Estimates, from a fitted model

Columns: ML-estimated band gap [electronvolts]; ML-estimated Debye temperature [K]; ML-estimated enthalpy of formation ΔH_f [eV/atom]; ML-estimated mean atomic volume [Å³]
Na2SrSnTe4 (space group R3c): 1.35 148 -1.0 33
NdAgAs2Cd: 0.59 238 -0.72 23
Fe2O2.12Se0.88: 1.13 337 -1.2 13.1
K2Ta3F9: 2.06 267 -2.8 15.2
Ce(SeO3)2: 3.52 264 -1.9 15.5
Ca2SbAsO5: 3.41 321 -2.4 15.9
Ca2CdMoO6: 2.83 442 -2.5 12.7
RbHfCuS3: 1.62 235 -1.5 22
BaMg2As1.44Sb0.56 (space group P-3m1): 1.33 295 -1.0 28
Sb0.7Nb0.3O2F: 3.59 362 -2.1 13.9
CoTe9: 0.61 161 -0.04 31
Ag0.1Li0.9MgAs: 1.53 371 -0.75 20
Al2V2ClO9: 2.97 489 -2.5 14.1
In0.75Al1.25NiSe4: 1.16 206 -0.75 23
Mn2Ni2S7: 0.76 372 -0.60 16.6
CsScAl4Cd4Te12: 1.82 159 -0.70 33
Li2TiIn2Se6: 1.65 207 -1.0 25
EuVS3.94Se0.06: 1.09 243 -1.4 22
SmY2O4: 4.91 444 -3.8 14.7
Li2W2S2O11: 4.06 303 -1.9 12.7
Fe1.9Cu0.1O3: 2.20 562 -1.7 10.2
CsMgF3: 10.45 324 -3.6 16.6
Sr2MgSb2: 1.20 226 -1.0 33
CaMnN2O5: 3.08 341 -1.3 12.7
KNb3(WO6)2: 1.95 407 -2.6 13.5
SrHgGeTe4: 1.02 148 -0.63 33
Mg0.3Mn0.7GeN2: 2.70 555 -0.52 12.0
Ba4Br2Ge3S9: 2.86 212 -1.6 29
Sn0.1Pb0.9Se0.9S0.1: 0.16 174 -0.48 28
Ca2Sr(AsO4)2: 5.28 425 -2.6 13.2
Rb0.25Na5.75P4Pb3S16: 2.56 214 -0.78 24
Sr3Se3ClH8: 3.60 251 -1.0 17.2